Machine-learning estimates, not calculations

formula & space group & case & theory & migration barrier [eV] \\
\hline
La2O3 & P-3m1 & Co migration by the interstitial mechanism, hexagonal, charge +2 & ML-estimated DFT (r2SCAN) & 0.97 \\
ZnTe & F$\bar{4}$3m, cubic & vacancy-assisted diffusion of substitutional niobium on zinc sites, zinc-blende, charge state +1 & estimated DFT (r2SCAN) & 1.57 \\
TiO$_2$ & I4$_1$/amd, tetragonal & ruthenium interstitial migration, anatase, charge state +1 & ML-estimated hybrid DFT (HSE06) & 1.42 \\
HfO2 & Pca21 & In migration by the interstitial mechanism, polar orthorhombic, charge +1 & ML-predicted DFT (r2SCAN) & 1.67 \\